Note: every value here is a machine-learned estimate of the named method's result; none was calculated or measured. Some random noise has been added.

Turning to the platinum-aluminum pair (Pt_Si–Al_i) in Si-I, the surrogate hybrid DFT (HSE06) pair binding energy (neutral pair from neutral constituents, energy released on pairing) amounts to 2.30 eV.
For Ga on Ge's site next to Ga on Ge's site in zinc-blende SiGe (F-43m, an ordered alloy), we find the surrogate hybrid DFT (HSE06) pair binding energy for neutral pair from neutral constituents (positive if bound) to be 0.77 eV.
What does surrogate hybrid DFT (HSE06) give for the interstitial detachment energy (cost of moving the added interstitial far from the cluster, all species neutral) of an interstitial Na atom bound to a vacancy whose nearest neighbours include one Te in diamond-cubic germanium? 1.7 eV.
Evaluating the binding energy (positive if they attract) (between neutral defects) for Bi on Si's site next to interstitial C in diamond cubic Si (Fd-3m) with surrogate hybrid DFT (HSE06) gives 0.6 eV.
The predicted Eb for neutral pair from neutral constituents (> 0 is attractive) for the complex formed by a P substitutional on Ge and interstitial Al (P_{Ge}–Al_{i}) in zincblende SiGe (F-43m, ordered alloy structure), using surrogate hybrid DFT (HSE06), is 0.9 eV.
In the case of the vacancy-dopant cluster S2TeV in diamond-cubic Ge (Fd3̄m) (remark: all defects neutral), the total cluster binding energy from surrogate hybrid DFT (HSE06) is about 6.9 eV.
We report the surrogate hybrid DFT (HSE06) trap binding energy (last interstitial only, all species neutral, positive if trapped) for a single Na interstitial bound to a dopant-vacancy complex of composition B2V in diamond-cubic Ge as 2.9 eV.
The surrogate hybrid DFT (HSE06) functional places the binding energy (neutral pair from neutral constituents, energy cost of separating the pair) for substitutional S complexed with an interstitial B atom in Si-I at 2.9 eV.
Next is a defect pair of an antimony dopant on a germanium site and hydrogen at an interstitial site in zinc-blende Si<sub>0.5</sub>Ge<sub>0.5</sub> (ordered alloy), where surrogate hybrid DFT (HSE06) puts the binding energy (positive if they attract) (between neutral defects) at about 0.5 eV.
Turning to Li on Si's site next to vanadium on Si's site in zinc-blende SiGe (F-43m, an ordered alloy), the surrogate hybrid DFT (HSE06) binding energy (positive if they attract) (between neutral defects) amounts to about 1.4 eV.
Note that the surrogate hybrid DFT (HSE06) capture energy (drop in energy on adding one neutral interstitial to the neutral cluster) for the defect in diamond cubic Si (No. 227) made by adding a single Fe interstitial to a vacancy decorated with four Bi on adjacent substitutional sites is about 0.83 eV.
Going by surrogate hybrid DFT (HSE06), the E_bind for neutral defects (energy released on pairing) for a cobalt–copper defect pair (Co_{Ge}–Cu_{Ge}) in diamond-cubic germanium (Fd3̄m) should be 0.1 eV.
Using surrogate hybrid DFT (HSE06), we find that the capture energy (drop in energy on adding one neutral interstitial to the neutral cluster) for the defect in silicon-I made by adding the C_i defect to a vacant site bordered by three Bi in substitutional positions is 1.5 eV.
Here the stepwise interstitial binding energy for diamond-cubic Ge containing vanadium at an interstitial site attached to a complex of one vacancy and one Se on adjoining lattice sites (remark: all defects neutral) is given by surrogate hybrid DFT (HSE06) as 2.9 eV.
